# Properties predicted by machine learning for real and hypothetical materials (not first-principles results)

Ag₆AlFe (Pm3̄, No. 200)
functional: ML-r²SCAN
volume dependence of the magnetic moment, ∂ln m/∂ln V: 0.32

CCoSr₂Zn (P4/mmm, No. 123)
functional: ML-r²SCAN
volume dependence of the magnetic moment, ∂ln m/∂ln V: 1.46

Ru₆Sc₅Zr (Immm, No. 71)
functional: ML-r²SCAN
volume dependence of the magnetic moment, ∂ln m/∂ln V: 6.49

WCrNi6 (P4/mmm)
functional: ML-r²SCAN
volume dependence of the magnetic moment, ∂ln m/∂ln V: 0.93

C₃H₃LiMnO₆ (P2₁3, No. 198)
functional: ML-r2SCAN+U
volume dependence of the magnetic moment, ∂ln m/∂ln V: 0.00

CrOF3 (P212121)
functional: ML-r2SCAN+U
volume dependence of the magnetic moment, ∂ln m/∂ln V: 0.10

Cu₂O₆SeV (C2/c, No. 15)
functional: ML-r²SCAN
volume dependence of the magnetic moment, ∂ln m/∂ln V: 0.08

Al₂Ca₂Co₂N (C2/m, No. 12)
functional: ML-r²SCAN
volume dependence of the magnetic moment, ∂ln m/∂ln V: 2.09